Machine-learning estimates, not calculations

crystal	space group	case	theory	remark	result
3C-SiC	-	B-Lu pair (B_Si–Lu_C)	ML-estimated HSE06 hybrid DFT	shallow levels aren't counted	(+2/+1) charge transition level below the CBM 1.48 eV
zincblende Si0.5Ge0.5	F-43m	C-F pair (C_Si–F_Ge), ordered arrangement of the alloy atoms	ML-estimated HSE06 hybrid DFT	shallow levels aren't counted	(+2/+1) charge transition level below the CBM 0.84 eV
InGaZnO4	P2/m	Ba on In's site next to Sb on Zn's site, an ordered alloy	ML-predicted HSE06 hybrid DFT	shallow levels aren't counted	(+2/0) charge transition level below the CBM 0.63 eV
anatase (TiO2)	-	Ge-Mg pair (Ge_Ti–Mg_Ti)	estimated HSE06 hybrid DFT	shallow levels aren't counted	(+1/0) charge transition level below the CBM 2.84 eV